amorphous hafnium niobium oxynitride (Hf$_{0.58}$Nb$_{0.42}$O$_{0.821}$N$_{0.926}$)
functional: ML-r²SCAN+rVV10
remark: a learned potential made the glass
Young's modulus: 153 GPa

a-InAlGaO$_{x}$ (In:Al:Ga = 59:31:10)
functional: ML-r²SCAN+rVV10
remark: a learned potential made the glass
Young's modulus: 116 GPa

amorphous B32Si31Mg19Ca18 oxide
functional: ML-r²SCAN+rVV10
remark: a learned potential made the glass
Young's modulus: 68 GPa

amorphous Si90Y10 oxynitride with 29% N
functional: ML-r²SCAN+rVV10
remark: a learned potential made the glass
Young's modulus: 113 GPa

a-Se$_{0.77}$Ge$_{0.14}$In$_{0.09}$
functional: ML-r²SCAN+rVV10
remark: a learned potential made the glass
Young's modulus: 16.4 GPa

a-Al$_{0.48}$Ti$_{0.29}$La$_{0.23}$O$_{x}$
functional: ML-r²SCAN+rVV10
remark: a learned potential made the glass
Young's modulus: 112 GPa

amorphous W30Zn28Sn28In14 oxide
functional: ML-r²SCAN+rVV10
remark: a learned potential made the glass
Young's modulus: 81 GPa

amorphous Si66Hf34 oxide
functional: ML-r²SCAN+rVV10
remark: a learned potential made the glass
Young's modulus: 76 GPa

amorphous C26Si30B29H15 at 1.775 g/cm³
functional: ML-r²SCAN+rVV10
remark: a learned potential made the glass
Young's modulus: 93 GPa

a-Te$_{0.37}$Se$_{0.31}$Ge$_{0.21}$Co$_{0.11}$
functional: ML-r²SCAN+rVV10
remark: a learned potential made the glass
Young's modulus: 21.6 GPa

a-Si$_{0.63}$As$_{0.24}$Sn$_{0.13}$
functional: ML-r²SCAN+rVV10
remark: a learned potential made the glass
Young's modulus: 73 GPa

a-Te$_{0.71}$Ge$_{0.21}$S$_{0.08}$
functional: ML-r²SCAN+rVV10
remark: a learned potential made the glass
Young's modulus: 19.4 GPa

amorphous P60Sc23Mo17 oxide
functional: ML-r²SCAN+rVV10
remark: a learned potential made the glass
Young's modulus: 57 GPa

a-Te$_{0.62}$Se$_{0.24}$In$_{0.1}$Ge$_{0.04}$
functional: ML-r²SCAN+rVV10
remark: a learned potential made the glass
Young's modulus: 20.6 GPa

a-BNH (atomic ratio B:N:H = 35:54:11, ρ = 2.595 g/cm³)
functional: ML-r²SCAN+rVV10
remark: a learned potential made the glass
Young's modulus: 274 GPa

amorphous Hf51Al49 oxynitride with 35% N
functional: ML-r²SCAN+rVV10
remark: a learned potential made the glass
Young's modulus: 168 GPa

amorphous aluminum zirconium tantalum yttrium oxynitride (Al$_{0.6}$Zr$_{0.23}$Ta$_{0.13}$Y$_{0.04}$O$_{1.163}$N$_{0.388}$)
functional: ML-r²SCAN+rVV10
remark: a learned potential made the glass
Young's modulus: 152 GPa

a-B$_{0.35}$Si$_{0.33}$Ba$_{0.32}$O$_{x}$
functional: ML-r²SCAN+rVV10
remark: a learned potential made the glass
Young's modulus: 45.8 GPa

a-Si$_{0.59}$H$_{0.24}$N$_{0.11}$P$_{0.06}$ (ρ = 2.918 g/cm³)
functional: ML-r²SCAN+rVV10
remark: a learned potential made the glass
Young's modulus: 166 GPa

a-Sb$_{0.41}$Te$_{0.37}$Ge$_{0.16}$Ga$_{0.06}$
functional: ML-r²SCAN+rVV10
remark: a learned potential made the glass
Young's modulus: 28.2 GPa

a-Al$_{0.63}$Hf$_{0.2}$La$_{0.17}$O$_{x}$
functional: ML-r²SCAN+rVV10
remark: a learned potential made the glass
Young's modulus: 127 GPa

a-Fe$_{0.38}$Si$_{0.25}$B$_{0.21}$Zr$_{0.16}$
functional: ML-DFT (r2SCAN)
remark: a learned potential made the glass; the modulus is about 15% above a fully relaxed glass's
Young's modulus: 171 GPa

amorphous Ga37S25Se17Te21
functional: ML-r²SCAN+rVV10
remark: a learned potential made the glass
Young's modulus: 33.2 GPa

amorphous La54Si46 oxide
functional: ML-r²SCAN+rVV10
remark: a learned potential made the glass
Young's modulus: 77 GPa

a-Nb$_{0.72}$Zr$_{0.16}$Al$_{0.12}$O$_{x}$
functional: ML-r²SCAN+rVV10
remark: a learned potential made the glass
Young's modulus: 81 GPa

Mo$_{0.89}$B$_{0.06}$Si$_{0.05}$ amorphous alloy
functional: ML-DFT (r2SCAN)
remark: a learned potential made the glass; the modulus is about 15% above a fully relaxed glass's
Young's modulus: 184 GPa

a-TeGeTiO$_{x}$ (Te:Ge:Ti = 53:34:13)
functional: ML-r²SCAN+rVV10
remark: a learned potential made the glass
Young's modulus: 54 GPa

a-Pd$_{0.67}$N$_{0.23}$Nb$_{0.1}$
functional: ML-DFT (r2SCAN)
remark: a learned potential made the glass; the modulus is about 15% above a fully relaxed glass's
Young's modulus: 87 GPa

a-Te$_{0.78}$N$_{0.22}$ (ρ = 2.456 g/cm³)
functional: ML-r²SCAN+rVV10
remark: a learned potential made the glass
Young's modulus: 33.1 GPa

a-Al$_{0.42}$Ca$_{0.39}$Si$_{0.19}$O$_{x}$
functional: ML-r²SCAN+rVV10
remark: a learned potential made the glass
Young's modulus: 88 GPa

a-Pb$_{0.87}$W$_{0.13}$O$_{x}$
functional: ML-r²SCAN+rVV10
remark: a learned potential made the glass
Young's modulus: 29.5 GPa

amorphous potassium barium oxynitride (K$_{0.5}$Ba$_{0.5}$O$_{0.613}$N$_{0.092}$)
functional: ML-r²SCAN+rVV10
remark: a learned potential made the glass
Young's modulus: 26.5 GPa